CuZn$_3$O$_3$ (10$\bar{1}$0) surface in P$\bar{6}$2m by an ML model of the study of adsorption in HSE06+D4 (starting from r²SCAN's structures) → HSE06+D4 adsorption energy of hydrogen -0.3 eV
orthorhombic CaGe$_2$O$_5$, substitutional sodium on the calcium site by ML-DD-RSH-CAM (remark: further charges may be stable) → (0/-) defect level above the top of the valence band 2.3 eV
ScGa$_2$N$_3$ in Cmc2$_1$, substitutional magnesium on the gallium site by ML-r²SCAN with HSE06 band edges (remark: further charges may be stable) → (0/-) defect level above the top of the valence band 0.5 eV
TiAg$_3$Bi$_3$Te$_{10}$ in R$\bar{3}$m by ML-r²SCAN+rVV10 → predicted energy band gap 0.0 eV
O-phase Ti$_2$NbAl (0 4 1) surface by ML-r2SCAN → E$_{vac}$ − E$_F$ 3.9 eV
In0.3125Ga0.6875P/Hg0.0625Cd0.3125Mg0.625S on In0.75Al0.25P(001) by ML-HSE06 + SOC (remark: this method failed a lab check) → CBO (Hg$_{0.0625}$Cd$_{0.3125}$Mg$_{0.625}$S − In$_{0.3125}$Ga$_{0.6875}$P) -0.1 eV
Cd$_2$AsCl$_2$ in P2$_1$/c, substitutional sulfur on the chlorine site by ML-HSE06 (remark: further charges may be stable) → (0/-) defect level above the top of the valence band 0.0 eV
interface between RhAs and InAlP$_2$(110) by ML-r2SCAN → energy per unit interface area 0.6 J m-2